Machine-learning estimates, not calculations

At the ML-estimated DFT-HSE06 level, the Al_Hf-Fe_Hf associate in monoclinic hafnium oxide (space group P2_1/c) (remark: shallow levels aren't counted) shows a (0/−1) CTL above the VBM of 1.14 eV. At the ML-DFT-HSE06 level, the W_Zr-N_i associate in monoclinic zirconia (space group P2_1/c) (remark: shallow levels aren't counted) shows a (0/−1) CTL above the VBM of 3.71 eV. At the estimated DFT-HSE06 level, the C_Si-Mn_i associate in beta-silicon nitride (space group P6_3/m) (remark: shallow levels aren't counted) shows a (+3/+2) CTL above the VBM of 0.11 eV. According to ML-DFT-HSE06, the Hf_Si-Se_O associate in alpha-quartz silica (remark: shallow levels aren't counted) has a (+2/+1) CTL above the VBM of 1.34 eV. At the ML-predicted DFT-HSE06 level, the Cd_Mg-Sn_Mg associate in magnesium oxide (remark: shallow levels aren't counted) shows a (+2/0) CTL above the VBM of 4.5 eV. At the ML-predicted DFT-HSE06 level, the V_Si-Be_i associate in hafnon (hafnium silicate) (remark: shallow levels aren't counted) shows a (−1/−2) CTL above the VBM of 2.75 eV. According to estimated DFT-HSE06, the S_O-Sn_In associate in bixbyite indium oxide (space group Ia-3) (remark: shallow levels aren't counted) has a (+5/+3) CTL above the VBM of 0.52 eV. According to ML-predicted DFT-HSE06, the Ti_Al-H_i associate in aluminum nitride (remark: shallow levels aren't counted) has a (0/−1) CTL above the VBM of 4.36 eV. At the surrogate DFT-HSE06 level, the Co_i-Li_i associate in silicon (remark: shallow levels aren't counted) shows a (+1/0) CTL above the VBM of 1 eV. According to surrogate DFT-HSE06, the La_Hf-Ta_Zr associate in monoclinic ordered Hf0.5Zr0.5O2 (space group Pc) (ordered arrangement of the alloy atoms) (remark: shallow levels aren't counted) has a (−1/−2) CTL above the VBM of 5.2 eV. At the ML-estimated DFT-HSE06 level, the Cu_Ti-F_O associate in anatase titanium dioxide (space group I4_1/amd) (remark: shallow levels aren't counted) shows a (0/−1) CTL above the VBM of 1.69 eV. According to ML-estimated DFT-HSE06, Ag on Ca's site next to interstitial H in CaF2 (space group Fm-3m) (remark: shallow levels aren't counted) has a (+1/0) CTL above the VBM of 1.67 eV. According to estimated DFT-HSE06, the Sc_Si-Ti_Si associate in 3C-silicon carbide (remark: shallow levels aren't counted) has a (0/−1) CTL above the VBM of 0.41 eV. At the surrogate DFT-HSE06 level, the Cl_As-Ga_As associate in gallium arsenide (remark: shallow levels aren't counted) shows a (+1/0) CTL above the VBM of 0.24 eV. At the estimated DFT-HSE06 level, the Y_Mo-V_S associate in 2H-molybdenum disulfide (space group P6_3/mmc) (remark: shallow levels aren't counted) shows a (0/−1) CTL above the VBM of 0.08 eV. According to ML-predicted DFT-HSE06, the N_O-N_i associate in beta-gallium oxide (space group C2/m) (remark: shallow levels aren't counted) has a (+2/+1) CTL above the VBM of 1.41 eV.